ML-r2SCAN meta-GGA predicts that BiScAs2(100) surface [I4_1/amd, #141] has an OOH adsorption energy (r2SCAN) of 3.13 eV.
ML-HSE06 hybrid DFT predicts that Be(i) in CdBeO2 [Pbca, #61] (remark: further charges may be stable) has a transition level ε(+/0) measured from the VBM of 2.89 eV.
ML-r2SCAN+rVV10 gives Ta(110) deposited on FeB-type ZrSi(210) (remark: this method failed a lab check) a separation work of 3.80 J/m².
ML-HSE06 on a learned potential's paths predicts that interstitial Sc (Sc(i)) diffusion in scandium vanadate [I4_1/amd, #141] (ion charge: 3, path: the easiest) has a migration energy of 1.02 eV.
ML-r2SCAN meta-GGA predicts that ScTiCr [Amm2] has a plasma energy of 1.67 eV.
ML-r2SCAN meta-GGA gives TiMn3 [Cm] a formation energy per atom of -0.05 eV per atom.
ML-r2SCAN meta-GGA predicts that Ca2V2Si2N [C2/m, #12] has a plasma energy of 2.12 eV.
ML-r2SCAN+rVV10 with HSE06 band edges predicts that P6/mmm MgB2(10-11) on I4/mmm Ba2PbO4(001) (remark: this method failed a lab check) has an electron injection barrier of -0.22 eV.
ML-r2SCAN meta-GGA gives Mg4Bi2O9 [P-3c1, #165] an ε(0) of 11.1.
ML-r2SCAN meta-GGA gives LaNi2Ge2 [C2/c, #15] a plasma energy of 3.26 eV.
ML-r2SCAN meta-GGA gives K4Y3ThPb5F27 [P-1] a m_e* of 2.11 m_0.
ML-r2SCAN meta-GGA gives the HfIr3/InAlAs2(001) contact an interface energy E_int of 0.80 J/m².